Crystal; Symmetry; Case; Method; Remark; Result
Ti4Y3; #220; -; ML-r2SCAN; -; E 70 GPa
Bi4Pd3Zn; #139; -; ML-r2SCAN; -; ρ0λ along the best axis 13.6 ×10⁻¹⁶ Ω m²
SiSr2; #62; temperature: 300 K; ML-r2SCAN; -; c-axis lattice thermal conductivity 1.45 W m-1 K-1
Pnma Ni2Si(101) on Fm-3m RbI(100); -; -; ML-r2SCAN+rVV10; -; interfacial dipole 1.76 eV
Ca2Pt2Sn; #15; -; ML-r2SCAN; -; imaginary part of the dielectric constant due to interband transitions at 2 eV 14.8
Rb6Te4Zn; #186; -; ML-r2SCAN+rVV10; -; phonon contribution to the Helmholtz free energy (T = 100 K) 1.4 meV/atom
Sc3TcO7; Amm2; -; ML-r2SCAN shifted to the HSE06 gap; -; birefringence Δn at long wavelengths 0.153
AgMg2Pd2Zn5; #127; -; ML-r2SCAN; -; smallest principal Drude plasma energy ħω_p 5.45 eV
BS2; #14; F at the S position; ML-r2SCAN+rVV10 with HSE06 band edges; further charges may be stable; E_CBM - E(+/0) 2.52 eV
AlIn2Pd3W3; #38; -; ML-r2SCAN; -; imaginary part of the dielectric constant due to interband transitions at 1 eV 38.4
AgNO3; P21/c; (001) surface; ML-r2SCAN; -; mean in-plane tensile surface stress 0.12 N/m
Na2Zn6CdS8; Pmn21; -; ML-r2SCAN+rVV10; -; c-axis hole effective mass 2.41 m_e
Ag3Cu2ScY3; #9; -; ML-r2SCAN; -; cell volume per atom 21.3 Å^3/atom
BaGe2O8Sc2; #148; -; ML-r2SCAN+U; -; phonon contribution to the Helmholtz free energy (T = 298 K) 41 meV/atom
Al6Co2MgO12; #141; -; ML-r2SCAN+U+rVV10; -; me* (DOS) 3.9 m_e
STi3; #63; -; ML-r2SCAN; -; bulk modulus (K) 150 GPa